Tl4S3 (Pnma), diffusion of interstitial S, path: the easiest by ML-r²SCAN+rVV10 on a learned potential's paths -> migration barrier 0.65 eV
Ba3Ce3As2P4 (P-62m), Ba vacancy diffusion, ion charge: 2, path: the easiest by ML-HSE06 on a learned potential's paths -> migration barrier 1.11 eV
CuGeO3 (R-3), Cu vacancy diffusion, ion charge: 2, path: the easiest by ML-r²SCAN on a learned potential's paths -> migration barrier 1.93 eV
Y8P3NS4 (R-3m), N migration by the vacancy mechanism, path: the easiest by ML-r²SCAN on a learned potential's paths -> migration barrier 3.12 eV
C29H33BNO2P (P1), B migration by the vacancy mechanism, charge: 2, path: the easiest by ML-r²SCAN on a learned potential's paths -> migration barrier 1.75 eV
BeSb2O4 (P42/mbc), Be vacancy diffusion, ion charge: 2, path: the easiest by ML-r²SCAN+U on a learned potential's paths -> migration barrier 1.49 eV
CaYAgTe2S (Cmcm), Ag vacancy diffusion, ion charge: 1, path: the easiest by ML-r²SCAN on a learned potential's paths -> migration barrier 0.60 eV
CsLiAcAlS4 (P-1), Li vacancy diffusion, ion charge: 1, path: the easiest by ML-r²SCAN+rVV10 on a learned potential's paths -> migration barrier 0.86 eV
Ca2CuNbO6 (P21/c), O vacancy diffusion, ion charge: -2, path: the easiest by ML-r²SCAN on a learned potential's paths -> migration barrier 0.90 eV
Gd2AlGe2 (P4/mbm), Gd vacancy diffusion, path: the easiest by ML-r²SCAN on a learned potential's paths -> migration barrier 2.23 eV
Mg9ZnCd4S16 (P-43m), diffusion of interstitial Mg, ion charge: 2, path: the easiest by ML-HSE06 on a learned potential's paths -> migration barrier 0.95 eV
HfTi3N4 (Pm-3m), N vacancy diffusion, path: the easiest by ML-r²SCAN on a learned potential's paths -> migration barrier 2.82 eV
MgY2O4 (P-3), Mg vacancy diffusion, ion charge: 2, path: the easiest by ML-r²SCAN on a learned potential's paths -> migration barrier 1.33 eV
ZrSnSiO6 (Cm), Zr vacancy diffusion, ion charge: 2, path: the easiest by ML-HSE06 on a learned potential's paths -> migration barrier 2.78 eV
Ba12V2Si3O11 (Fddd), diffusion of interstitial Ba, ion charge: 2, path: the easiest by ML-HSE06 on a learned potential's paths -> migration barrier 0.70 eV
KUNbO6 (Pnma), diffusion of interstitial K, ion charge: 2, path: the easiest by ML-r²SCAN on a learned potential's paths -> migration barrier 0.52 eV
MgCdSe2 (P-4m2), Mg vacancy diffusion, ion charge: 2, path: the easiest by ML-r²SCAN+rVV10 on a learned potential's paths -> migration barrier 0.90 eV
NiSiO3 (P21/c), diffusion of interstitial Ni, ion charge: 2, path: the easiest by ML-r²SCAN+U on a learned potential's paths -> migration barrier 1.48 eV
CaBiCuSe3 (I222), diffusion of interstitial Se, path: the easiest by ML-HSE06 on a learned potential's paths -> migration barrier 0.37 eV
LaCuZnP2 (P3m1), Cu vacancy diffusion, ion charge: 3, path: the easiest by ML-HSE06 on a learned potential's paths -> migration barrier 1.10 eV
Sr4HfO6 (R-3c), Sr vacancy diffusion, ion charge: 2, path: the easiest by ML-HSE06 on a learned potential's paths -> migration barrier 1.48 eV
LaBiS3 (P21/c), La vacancy diffusion, ion charge: 2, path: the easiest by ML-HSE06 on a learned potential's paths -> migration barrier 1.52 eV
Sr3La(SiN2)2F5 (Cm), F vacancy diffusion, ion charge: -1, path: the easiest by ML-r²SCAN on a learned potential's paths -> migration barrier 0.70 eV
Rb2Se3 (Cmc21), diffusion of interstitial Rb, ion charge: 1, path: the easiest by ML-HSE06 on a learned potential's paths -> migration barrier 0.23 eV
Cu5Ge2 (R-3m), Cu vacancy diffusion, path: the easiest by ML-r²SCAN on a learned potential's paths -> migration barrier 0.33 eV
Ta2CBi2 (R-3m), diffusion of interstitial C, path: the easiest by ML-r²SCAN on a learned potential's paths -> migration barrier 0.99 eV
B2O3 (P63), diffusion of interstitial O, ion charge: 1, path: the easiest by ML-HSE06 on a learned potential's paths -> migration barrier 0.60 eV
Nb3Ge (Pm-3n), Nb vacancy diffusion, path: the easiest by ML-r²SCAN on a learned potential's paths -> migration barrier 0.57 eV
GeSn7O16 (Immm), O migration by the vacancy mechanism, charge: -2, path: the easiest by ML-HSE06 on a learned potential's paths -> migration barrier 1.31 eV
Nb4SiC4 (P63mc), Nb vacancy diffusion, ion charge: 3, path: the easiest by ML-HSE06 on a learned potential's paths -> migration barrier 3.31 eV
PGa3N4 (Cm), P migration by the vacancy mechanism, charge: 3, path: the easiest by ML-r²SCAN on a learned potential's paths -> migration barrier 2.91 eV
Na6Y2N (Fm-3m), Na vacancy diffusion, path: the easiest by ML-r²SCAN on a learned potential's paths -> migration barrier 0.17 eV